Approximate values: calculated results with some random noise added.

Approximate DFT-HSE06 transition level above valence band (+1/0) for a Si_Hf center in monoclinic HZO (Pc, no. 7, ordered alloy): 0.9 eV.
In approximate DFT-r2SCAN, the migration barrier (in all three dimensions) associated with Ag hopping between interstitial positions in gallium phosphide (1+ charge state) is about 0.69 eV.
Approximate PBE0 predicts the transition level above valence band (-3/-4) for a Si_Hf-V_O pair in ferroelectric orthorhombic hafnium oxide to be 5.72 eV.
Within the approximate HSE06 + SOC approximation, the electron barrier from the first layer into the second for an In0.0625Ga0.9375As0.75P0.25/GaP0.0625As0.9375 heterostructure on a (001) GaAs substrate takes the value about -0.06 eV.
For a V_Al-V_O pair in rhombohedral perovskite lanthanum aluminate (remark: the host may rearrange around v_Al–v_O(+2); the host may rearrange around v_Al–v_O(+1)), the approximate PBE0 transition level above valence band (+2/+1) is 1.30 eV.
We consider Si(111) with a MgIn overlayer (remark: this method failed its lab check), for which the approximate r2SCAN with HSE06 band edges hole barrier is 0.46 eV.
For Bi in place of Ge at the interface of GaAs on Ge(110) (1.46×10¹⁴ per cm²), the energy relative to the main interface site (in place of Ge, in the first atomic layer of Ge) at the approximate DFT-r2SCAN level of theory is 0.05 eV.
Approximate DFT-r2SCAN puts the solute-vacancy binding energy (positive if they attract) for vacancy-assisted diffusion of substitutional Sn on Rh sites in rhodium at 0.35 eV.
For the upper bound on the migration barrier (in all three dimensions) of vacancy-assisted diffusion of substitutional S on O sites in tetragonal tin monoxide (neutral charge state) (remark: The lowest form's or the saddle's largest moves, in the smaller cell and then in HSE06, add up to over 0.8 Å, so HSE06's value is less sure), approximate DFT-r2SCAN yields about 2.46 eV.
System: Zn on Si's site next to interstitial Cu in diamond cubic Si (Fd-3m); functional: approximate DFT-HSE06; transition level above valence band (+1/0): 0.5 eV.
Property: lowest energy found relative to the nearest pair (charge -3, 3.52 Å apart); system: a F_O-V_Hf pair in o-hafnium oxide (Pca2_1, no. 29) (remark: F_O–v_Hf can rearrange into a lower defect); approximate DFT-r2SCAN value: about 1.00 eV.
Approximate DFT-r2SCAN transition level above valence band (-1/-2) for Re on W's site next to a vacancy of W in 2H-WSe2 (P63/mmc): about 0.84 eV.
